These calculated values have been blurred a little, so none is exact

Q: What does approximate HSE06 hybrid DFT give for lanthanum replacing hafnium adjacent to lanthanum replacing hafnium in monoclinic HfO2 (remark: the host may rearrange around La_Hf–La_Hf(0))?
A: The Eb (neutral pair from neutral constituents, energy cost of separating the pair) is 0.69 eV.

Q: What does approximate HSE06 hybrid DFT give for yttrium replacing aluminum adjacent to nitrogen replacing oxygen in alpha-Al2O3 (R-3c)?
A: The Eb (Fermi energy at the conduction band edge, energy cost of separating the pair) is -0.21 eV.

Q: What does approximate HSE06 hybrid DFT give for magnesium replacing zirconium adjacent to calcium replacing zirconium in baddeleyite (ZrO2)?
A: The Eb (Ca_Zr⁻² + Mg_Zr⁻² → (Ca_Zr-Mg_Zr)⁻⁴, energy cost of separating the pair) is -0.68 eV.

Q: What does approximate HSE06 hybrid DFT give for cadmium replacing gallium adjacent to carbon replacing gallium in wurtzite GaN (P63mc)?
A: The Eb (C_Ga⁺¹ + Cd_Ga⁰ → (C_Ga-Cd_Ga)⁺¹, energy cost of separating the pair) is 1.69 eV.

Q: What does approximate HSE06 hybrid DFT give for Al on Mg's site next to Sc on Mg's site in MgO (Fm-3m)?
A: The Eb (Fermi energy at mid-gap, energy cost of separating the pair) is -0.55 eV.

Q: What does approximate HSE06 hybrid DFT give for a fluorine interstitial adjacent to nitrogen replacing carbon in 4H-SiC (P63mc)?
A: The Eb (neutral pair from neutral constituents, energy cost of separating the pair) is 4.14 eV.

Q: What does approximate HSE06 hybrid DFT give for a substitutional germanium impurity adjacent to a substitutional gold impurity in diamond cubic Si (Fd-3m)?
A: The Eb (Au_Si⁻¹ + Ge_Si⁰ → (Au_Si-Ge_Si)⁻¹, energy cost of separating the pair) is -0.19 eV.

Q: What does approximate HSE06 hybrid DFT give for lanthanum replacing zirconium adjacent to lanthanum replacing zirconium in ordered Hf0.5Zr0.5O2 (Pc) (an ordered alloy) (remark: La_Zr–La_Zr(+1) has rearranged away from the named sites; the host may rearrange around La_Zr–La_Zr(+1); a lower state of La_Zr–La_Zr(+1) may be missing; the host may rearrange around La_Zr(+2))?
A: The Eb (Fermi level at the host's own trapped hole's level, energy cost of separating the pair) is 0.54 eV.

Q: What does approximate HSE06 hybrid DFT give for titanium replacing hafnium adjacent to aluminum replacing silicon in hafnon (HfSiO4)?
A: The Eb (neutral pair from neutral constituents, energy cost of separating the pair) is 0.06 eV.

Task: estimate the approximate HSE06 hybrid DFT result for selenium replacing phosphorus adjacent to sulfur replacing phosphorus in zincblende InP (F-43m).
Answer: Eb (S_P⁺¹ + Se_P⁺¹ → (S_P-Se_P)⁺², energy cost of separating the pair) -0.51 eV

Task: estimate the approximate HSE06 hybrid DFT result for germanium replacing aluminum adjacent to boron replacing aluminum in wurtzite AlN (P63mc).
Answer: Eb (Fermi energy at the valence band edge, energy cost of separating the pair) -0.58 eV

Task: estimate the approximate HSE06 hybrid DFT result for interstitial gallium adjacent to sulfur replacing oxygen in beta-Ga2O3 (C2/m) (remark: S_O–Ga_i(+3) may not be converged).
Answer: Eb (S_O⁰ + Ga_i⁺³ → (S_O-Ga_i)⁺³, energy cost of separating the pair) 0.23 eV

Task: estimate the approximate HSE06 hybrid DFT result for a hydrogen interstitial adjacent to arsenic replacing silicon in quartz (SiO2) (P3221) (remark: As_Si–H_i(+2) is lower with its parts further apart).
Answer: Eb (As_Si⁺¹ + H_i⁺¹ → (As_Si-H_i)⁺², energy cost of separating the pair) -2.07 eV

Task: estimate the approximate HSE06 hybrid DFT result for a molybdenum-site vacancy adjacent to nitrogen replacing sulfur in 2H-MoS2 (P63/mmc) (remark: N_S–v_Mo can rearrange into a lower defect).
Answer: Eb (N_S⁰ + V_Mo⁰ → (N_S-V_Mo)⁰, energy cost of separating the pair) 0.91 eV